Output of a DFT surrogate for materials that may not exist

Pu2Mg3TiAl5N12 in P-1
functional: ML-HSE
predicted electronic band gap: 1.25 eV

VB on Si(111)
functional: ML-r²SCAN
interfacial energy γ: 1.91 J/m²

Y2NiBC2 in P4/nmm, (112) surface
functional: ML-r²SCAN
vacuum work function: 3.01 eV

monolayer ZrS2 on a RhTe2 electrode
functional: ML-r2SCAN+rVV10 with HSE06 band edges
remark: this method failed a lab check
φBn: 0.31 eV

monolayer PdSe2 on Ni(111)
functional: ML-r2SCAN+rVV10 with HSE06 band edges
remark: this method failed a lab check
φBn: 1.03 eV

CsSiBO4 in #42, (011) facet
functional: ML-r²SCAN
ionisation energy: 5.20 eV

TlVO(SO4)2 in #19, Mo-on-vanadium substitution
functional: ML-r2SCAN with HSE06 band edges
remark: further charges may be stable
(+1/0) thermodynamic transition level above the valence band edge: 1.80 eV

Zn3Ta2O8 in #15, (110) facet, from the bulk band edges
functional: ML-r²SCAN
ionisation energy: 7.76 eV

NaReO4 in #63, (011) facet, from the bulk band edges
functional: ML-HSE
ionisation energy: 9.05 eV

Ca6C5 in #151
functional: ML-GGA-PBEsol
modulus of elasticity in shear: 19.1 GPa

Zn3GaS4Cl in #81
functional: ML-r2SCAN+rVV10
ΔHf: -0.98 eV atom⁻¹

a-Al-Si-Ta-O-N (cation ratio Al:Si:Ta = 71:26:3, N/(N+O) = 0.26)
functional: ML-r²SCAN
remark: a learned potential made the glass
predicted Eg including tail states: 3.31 eV

Sb8IrAl2 in Immm
functional: ML-r²SCAN
plasma frequency: 3.11 eV

Ba3Sr4CaSi4Te16 in #2
functional: ML-r2SCAN+rVV10
effective mass of a hole (m*h): 1.02 mₑ

La3IrPt5 in #187
functional: ML-r²SCAN
modulus of elasticity in shear: 39.9 GPa

CaCd2As6O18 in R-3m
functional: ML-r2SCAN+rVV10
incompressibility: 154 GPa

TiSi electrode on a-HfO2
functional: ML-r²SCAN
remark: a learned potential made the glass
rigid work of separation: 2.34 J/m²

HfP2S6 in #43, P-site vacancy
functional: ML-r2SCAN+rVV10 with HSE06 band edges
remark: further charges may be stable
(0/−1) thermodynamic transition level above the valence band edge: 1.71 eV

Y2Bi5Te5O3 in #47, (011) facet
functional: ML-r2SCAN+rVV10
vacuum work function: 4.15 eV

Sc2Cr2Ge2C in P63mc
functional: ML-r2SCAN, quasi-harmonic to first order
r²SCAN orientation-averaged coefficient of linear thermal expansion at 300 K: 9.9 ppm/°C

monolayer ZrS2 on an Y (0001) electrode
functional: ML-r2SCAN+rVV10 with HSE06 band edges
remark: this method failed a lab check
φBn: 0.44 eV

BaSO4 (001) with a Ni (001) overlayer
functional: ML-r2SCAN+rVV10
remark: this method failed a lab check
ideal work of separation: 0.63 J/m²

Y2WO6 in #152
functional: ML-r2SCAN+rVV10
ΔHf: -3.33 eV atom⁻¹

Al0.5Ga0.5As0.625Sb0.375/Ge0.90625Sn0.09375 on Ge(110)
functional: ML-HSE06 + SOC
remark: this method failed a lab check
CBO (Ge0.90625Sn0.09375 relative to Al0.5Ga0.5As0.625Sb0.375): -0.25 eV

Cs2MgSnTe2S2 in #113
functional: ML-r²SCAN
r2SCAN high-frequency relative permittivity: 4.75

Zr5Sb in #12, (20-1) facet
functional: ML-r²SCAN
surface energy σ: 1.50 J/m²

ZnCd3Te4 in #215, migration of the Cd vacancy, ion charge: 2, path: the easiest
functional: ML-r2SCAN+rVV10 on a learned potential's paths
migration energy: 1.01 eV

amorphous Si64Fe18Sr13B5 oxide
functional: ML-r2SCAN+rVV10
remark: a learned potential made the glass
density (d): 2.93 g/cm3

GaNb electrode on a-SiO2
functional: ML-r²SCAN
remark: a learned potential made the glass; this method failed a lab check
eWF: 4.33 eV

CoTc2O8 in P-3m1, neutral Tc vacancy, Tc-rich
functional: ML-r²SCAN
formation enthalpy: 8.27 eV

CsAgP2O6 in #14
functional: ML-r²SCAN
modulus of elasticity in shear: 11.7 GPa

Mn8SiGe7O24 in R-3
functional: ML-r2SCAN+rVV10
predicted electronic band gap: 1.84 eV